Neither calculated nor measured, every value below is a machine-learned model's estimate of what the named method would find. Some random noise has been added.

When a single vanadium atom replacing Y and Fe occupying one Y site on neighbouring sites in bixbyite Y2O3 is treated with ML-predicted HSE06, the binding energy (drop in energy from two distant neutral defects to one neutral pair) is 1.2 eV.
What does ML-predicted HSE06 give for the defect-pair binding energy (all species neutral, positive for attraction) of B on the In sublattice next to one B atom in an interstitial position in In0.5Ga0.5As, with In and Ga in alternate (001) planes (the real alloy is mostly random)? about 2.0 eV.
If ML-predicted HSE06 is used for the 1NN complex of Bi substituting for Zn with the H-on-O substitution in InGaZnO4 (P2/m), the resulting defect-pair binding energy (all species neutral, positive for attraction) is 2.0 eV.
As for a defect pair in cubic BN with In substituting for B next to substitutional C on the N site (remark: all defects neutral), the pairwise binding energy with ML-predicted HSE06 comes out at about 0.5 eV.
System: the C interstitial next to a single Be atom replacing B in BN (F-43m) (remark: all defects neutral); functional: ML-predicted HSE06; defect-defect binding energy: 1.64 eV.
Modelling Ag at an interstitial site captured by the O vacancy in TiO2 (I41/amd) (remark: all defects neutral) with ML-predicted HSE06, one finds that the pairwise binding energy is 1.15 eV.
The ML-predicted HSE06 prediction for the defect-pair binding energy of substitutional Sb on the O site and a single vanadium atom replacing Zr side by side in ZrO2 (remark: all defects neutral) is 4.32 eV.
With ML-predicted HSE06, the pairwise binding energy for ZnSe with a single Ta interstitial sitting right next to P occupying one Zn site (remark: all defects neutral) is 3.9 eV.
Turning to the nearest-neighbour configuration of the Cl_i defect and Zr at a site normally held by Al in wurtzite AlN (remark: all defects neutral), the ML-predicted HSE06 pairwise binding energy amounts to about 3.9 eV.
Within ML-predicted HSE06, the pair dissociation energy (energy needed to split the neutral pair into isolated neutral defects) for W at an interstitial site with the Au_i defect as its nearest neighbour in zinc-blende ZnSe comes to 1.3 eV.
For the nearest-neighbour pair of one Br atom in place of a host N atom and Co on the B sublattice in bulk hexagonal BN, the binding energy (separated minus paired, all defects neutral) at the ML-predicted HSE06 level of theory is about 4.97 eV.
ML-predicted HSE06 association energy (energy released on pairing, with all species neutral) for the nearest-neighbour configuration of Ni at an interstitial site and the Au_In substitutional defect in InP: 1.3 eV.
The short answer is that the ML-predicted HSE06 defect-pair binding energy for the first-neighbour pair formed by an extra vanadium atom between lattice sites and the Cu-on-Zr substitution in zircon, ZrSiO4 (remark: all defects neutral) is about 8.28 eV.
With the ML-predicted HSE06 functional, the binding energy (cost of moving the two defects far apart, all species neutral) for the nearest-neighbour pair of Bi substituting for Se and the P-on-Mo substitution in monolayer MoSe2 works out to 1.53 eV.
